Estimates from a network trained on simulations for real and hypothetical materials (not calculations).

[ML-HSE06 hybrid DFT] NaZn2GaO4 (I-42m): ε_∞ = 3.3